# Learned estimates of DFT results for known or invented materials (not calculations)

* rhombohedral Sc₂VCrO₆ (R3), 300 K: ML-r2SCAN+U median mean free path (MFP) of heat-conducting phonons 47 nm
* Zn3Ag2Sb3O9F6 (P-1), at 300 K: ML-r2SCAN median mean free path (MFP) of heat-conducting phonons 13.5 nm
* cubic Ba₄Al₆O₁₃ (I4̄3m), 300 K: ML-r2SCAN median mean free path (MFP) of heat-conducting phonons 3.26 nm
* rhombohedral MnSb₂TiO₆ (R3), 300 K: ML-r2SCAN+U median mean free path (MFP) of heat-conducting phonons 24.3 nm
* Y5MgGa6Bi3O22 (P-1), at 300 K: ML-r2SCAN median mean free path (MFP) of heat-conducting phonons 45 nm
* monoclinic ThVO₄ (P2/c), 300 K: ML-r2SCAN+U median mean free path (MFP) of heat-conducting phonons 36 nm
* LaZnNO (Cm), at 300 K: ML-r2SCAN median mean free path (MFP) of heat-conducting phonons 34.4 nm
* monoclinic ZnPO₃F (P2₁/m), 300 K: ML-r2SCAN median mean free path (MFP) of heat-conducting phonons 9.4 nm